Machine-learning estimates for real and hypothetical materials.

Ca$_{6}$IrAu$_{5}$ (space group Immm) was studied in ML-r²SCAN, where its plasma frequency equals 5.1 eV. Within ML-r²SCAN+rVV10, Sr$_{5}$Ag$_{2}$As$_{2}$ (space group C2/m) is found to have a plasma frequency of 1.6 eV. La8In2Co2Ir (space group Cm) was studied in ML-r²SCAN, where its plasma frequency equals 1.8 eV. BaW$_{6}$N$_{9}$ (space group P4/mbm) was studied in ML-r²SCAN, where its plasma frequency equals 2.2 eV. Within ML-r²SCAN, Ca$_{2}$ScAu$_{4}$P$_{3}$ (space group P-4m2) is found to have a plasma frequency of 2.5 eV. Ca$_{2}$YNi$_{4}$Ga$_{2}$ (space group C2/m) was studied in ML-r²SCAN, where its plasma frequency equals 3.7 eV. Hf$_{6}$ZnIn (space group P4/mmm) was studied in ML-r²SCAN, where its plasma frequency equals 3.3 eV. W4CoRu5 (space group P4/mmm) was studied in ML-r²SCAN, where its plasma frequency equals 4.9 eV.